Machine-learning estimates (not simulated directly):

| Formula | Symmetry | Theory | ħω_p [eV] |
|---|---|---|---|
| monoclinic Sr7Zn3Si2Au12 | P21/m, No. 11 | ML-r2SCAN | 3.0 |
| cubic Co3FeGe4 | Im-3m, No. 229 | ML-r2SCAN | 4.4 |
| Sc3O4In | Pmma | ML-r2SCAN | 3.4 |
| Mg2Ni3Ga4 | Fmmm | ML-r2SCAN | 4.8 |
| monoclinic La8P4S3 | C2/m, No. 12 | ML-r2SCAN | 2.7 |
| trigonal Au3CuGa2Zn4PuCa2 | P3m1, No. 156 | ML-r2SCAN | 3.4 |
| orthorhombic Ca5Sm2Pr | Pbam, No. 55 | ML-r2SCAN | 1.7 |
| SrMg4 | I4/mmm | ML-r2SCAN | 5.6 |
| monoclinic Sn9Sb3Ir8Rh4 | P2/c, No. 13 | ML-r2SCAN | 3.1 |
| Na2Ba6Pd | P-4m2 | ML-r2SCAN | 1.7 |
| Ti2Al2CrCu5Rh5 | P-4m2 | ML-r2SCAN | 2.6 |
| orthorhombic Y2CaSe3 | Immm, No. 71 | ML-r2SCAN | 4.7 |